{"formula": "bilayer of Ta2I3", "xc": "ML-r2SCAN+rVV10", "remark": "this method failed a lab check", "work of adhesion (W_ad) [J/m2]": 0.26}
{"formula": "SrZn2In (210)", "sg": "Pmma, no. 51", "xc": "ML-r2SCAN", "work function [eV]": 3.4}